amorphous Si50Ca32P18 oxide
functional: ML-r2SCAN+rVV10
remark: a learned potential made the glass
E: 62 GPa

amorphous W41B35Si24 oxynitride with 19% N
functional: ML-r2SCAN+rVV10
remark: a learned potential made the glass
E: 62 GPa

glassy Ge<sub>0.45</sub>B<sub>0.38</sub>W<sub>0.13</sub>Si<sub>0.04</sub>O<sub>1.94</sub>
functional: ML-r2SCAN+rVV10
remark: a learned potential made the glass
E: 36.1 GPa

melt-quenched amorphous Co<sub>0.84</sub>Hf<sub>0.1</sub>B<sub>0.06</sub>
functional: ML-DFT (r2SCAN)
remark: a learned potential made the glass; the modulus is about 15% above a fully relaxed glass's
E: 153 GPa

amorphous Ge33As31Se36
functional: ML-r2SCAN+rVV10
remark: a learned potential made the glass
E: 29.4 GPa

amorphous Sn58In31Al11 oxide
functional: ML-r2SCAN+rVV10
remark: a learned potential made the glass
E: 125 GPa

glassy hafnium calcium oxynitride (Hf<sub>0.74</sub>Ca<sub>0.26</sub>O<sub>0.63</sub>N<sub>0.74</sub>)
functional: ML-r2SCAN+rVV10
remark: a learned potential made the glass
E: 131 GPa

glassy Ga<sub>0.75</sub>Zr<sub>0.25</sub>O<sub>1.63</sub>
functional: ML-r2SCAN+rVV10
remark: a learned potential made the glass
E: 119 GPa

glassy Ga<sub>0.82</sub>Si<sub>0.18</sub>O<sub>x</sub>
functional: ML-r2SCAN+rVV10
remark: a learned potential made the glass
E: 100 GPa

glassy Te<sub>0.51</sub>Ga<sub>0.36</sub>Sb<sub>0.07</sub>Na<sub>0.06</sub>
functional: ML-r2SCAN+rVV10
remark: a learned potential made the glass
E: 31.6 GPa

glassy Hf<sub>0.49</sub>Al<sub>0.25</sub>Ca<sub>0.13</sub>Zr<sub>0.13</sub>O<sub>1.75</sub>
functional: ML-r2SCAN+rVV10
remark: a learned potential made the glass
E: 135 GPa

amorphous La65Hf35 oxide
functional: ML-r2SCAN+rVV10
remark: a learned potential made the glass
E: 95 GPa

glassy Ta<sub>0.5</sub>Si<sub>0.3</sub>Sr<sub>0.2</sub>O<sub>2.05</sub>
functional: ML-r2SCAN+rVV10
remark: a learned potential made the glass
E: 72 GPa

glassy Ta<sub>0.62</sub>Ti<sub>0.22</sub>Zn<sub>0.16</sub>O<sub>2.15</sub>
functional: ML-r2SCAN+rVV10
remark: a learned potential made the glass
E: 97 GPa

amorphous S80P15Nb5 oxide
functional: ML-r2SCAN+rVV10
remark: a learned potential made the glass
E: 44.8 GPa

amorphous Y35Ti28Si23Zr14 oxide
functional: ML-r2SCAN+rVV10
remark: a learned potential made the glass
E: 109 GPa

melt-quenched amorphous W<sub>0.49</sub>B<sub>0.29</sub>Pd<sub>0.18</sub>Al<sub>0.04</sub>
functional: ML-DFT (r2SCAN)
remark: a learned potential made the glass; the modulus is about 15% above a fully relaxed glass's
E: 220 GPa

glassy Te<sub>0.87</sub>Ge<sub>0.07</sub>As<sub>0.06</sub>
functional: ML-r2SCAN+rVV10
remark: a learned potential made the glass
E: 18.9 GPa

glassy Si<sub>0.65</sub>Al<sub>0.28</sub>B<sub>0.07</sub>O<sub>1.82</sub>
functional: ML-r2SCAN+rVV10
remark: a learned potential made the glass
E: 72 GPa

glassy aluminum hafnium silicon oxynitride (Al<sub>0.39</sub>Hf<sub>0.34</sub>Si<sub>0.27</sub>O<sub>1.427</sub>N<sub>0.252</sub>)
functional: ML-r2SCAN+rVV10
remark: a learned potential made the glass
E: 138 GPa

amorphous Sb16Ge10Se53W21
functional: ML-r2SCAN+rVV10
remark: a learned potential made the glass
E: 31.8 GPa

glassy Si<sub>0.56</sub>Al<sub>0.3</sub>Ge<sub>0.14</sub>O<sub>1.85</sub>
functional: ML-r2SCAN+rVV10
remark: a learned potential made the glass
E: 72 GPa

amorphous Co42Fe22Si17Nb19
functional: ML-DFT (r2SCAN)
remark: a learned potential made the glass; the modulus is about 15% above a fully relaxed glass's
E: 169 GPa

glassy Al<sub>0.56</sub>B<sub>0.23</sub>N<sub>0.14</sub>Si<sub>0.07</sub> (mass density 3.049 g cm⁻³)
functional: ML-r2SCAN+rVV10
remark: a learned potential made the glass
E: 231 GPa

amorphous Si47Ni46Ti7 oxide
functional: ML-r2SCAN+rVV10
remark: a learned potential made the glass
E: 78 GPa

amorphous Ge18As9S35Te38
functional: ML-r2SCAN+rVV10
remark: a learned potential made the glass
E: 17.7 GPa

glassy Zr<sub>0.46</sub>Ta<sub>0.41</sub>Ba<sub>0.13</sub>O<sub>2.08</sub>
functional: ML-r2SCAN+rVV10
remark: a learned potential made the glass
E: 99 GPa

melt-quenched amorphous Ni<sub>0.56</sub>P<sub>0.33</sub>Hf<sub>0.11</sub>
functional: ML-DFT (r2SCAN)
remark: a learned potential made the glass; the modulus is about 15% above a fully relaxed glass's
E: 133 GPa

glassy P<sub>0.65</sub>Nb<sub>0.17</sub>Hf<sub>0.1</sub>B<sub>0.08</sub>
functional: ML-DFT (r2SCAN)
remark: a learned potential made the glass; the modulus is about 15% above a fully relaxed glass's
E: 109 GPa

glassy Se<sub>0.62</sub>As<sub>0.24</sub>Sb<sub>0.14</sub>
functional: ML-r2SCAN+rVV10
remark: a learned potential made the glass
E: 16.1 GPa

glassy S<sub>0.56</sub>As<sub>0.16</sub>P<sub>0.15</sub>Ge<sub>0.13</sub>
functional: ML-r2SCAN+rVV10
remark: a learned potential made the glass
E: 15.6 GPa

glassy Ga<sub>0.56</sub>S<sub>0.32</sub>Ge<sub>0.12</sub>
functional: ML-r2SCAN+rVV10
remark: a learned potential made the glass
E: 75 GPa